A fitted model's guesses for real and hypothetical materials.

amorphous Ta80Zr20 oxide
functional: ML-r2SCAN
remark: a learned potential made the glass
static relative permittivity: 19.7

amorphous Ni64H27N9 at 2.341 g/cm³
functional: ML-r2SCAN
remark: a learned potential made the glass
static relative permittivity: 15.3

amorphous silicon zirconium oxide (Zr/(Si+Zr) = 0.16)
functional: ML-r2SCAN
remark: a learned potential made the glass
static relative permittivity: 5.02

a-HfZrSiOx (Hf:Zr:Si = 53:31:16)
functional: ML-r2SCAN
remark: a learned potential made the glass
static relative permittivity: 17.3

a-Si-Ca-O-N (cation ratio Si:Ca = 61:39, N/(N+O) = 0.29)
functional: ML-r2SCAN
remark: a learned potential made the glass
static relative permittivity: 9.4

a-Zn0.73Ga0.24Ge0.03Ox
functional: ML-r2SCAN
remark: a learned potential made the glass
static relative permittivity: 12.0

amorphous Nb54Bi46 oxide
functional: ML-r2SCAN
remark: a learned potential made the glass
static relative permittivity: 28.6

amorphous Al96La4 oxide
functional: ML-r2SCAN
remark: a learned potential made the glass
static relative permittivity: 9.3

amorphous K58Ca25Ti17 oxide
functional: ML-r2SCAN
remark: a learned potential made the glass
static relative permittivity: 11.1

amorphous Y76Si11Zr10Ge3 oxide
functional: ML-r2SCAN
remark: a learned potential made the glass
static relative permittivity: 17.3

amorphous In70Ge18Si12 oxide
functional: ML-r2SCAN
remark: a learned potential made the glass
static relative permittivity: 13.2

amorphous Ge45Ti32Si23 oxide
functional: ML-r2SCAN
remark: a learned potential made the glass
static relative permittivity: 7.8